Learned estimates of DFT results for known or invented materials (not first-principles results):

compound	symmetry	method	result
Au3Sn	Fm-3m	ML-r2SCAN meta-GGA	opaque-surface solar absorptance α_sol 27.8 %
Ba2Ag4Sn5	Immm	ML-r2SCAN meta-GGA	theoretical density 7.31 g cm⁻³
ZrAlZn3Ga7Cu4	Cmcm	ML-r2SCAN meta-GGA	Debye temp. 335 K
Ca5Al7Ga3Pd8Pt	C2/m	ML-r2SCAN meta-GGA	C66 33.1 GPa
ScNi2Sb2	P-3m1	ML-r2SCAN meta-GGA	absorption cross section per particle volume (C_abs/V) for a small sphere immersed in water, 700 to 1350 nm 7.19 μm²/μm³
IrAu	P3m1	ML-r2SCAN meta-GGA	predicted band-gap energy (incl. SOC) 0.00 eV
Ca2Pd5Ag5	Pmmm	ML-r2SCAN meta-GGA	lightness in the CIE L*a*b* color space 80.7
Ba2NiCuTi6	Fm-3m	ML-r2SCAN meta-GGA	optical reflectivity R at 650 nm 54.7 %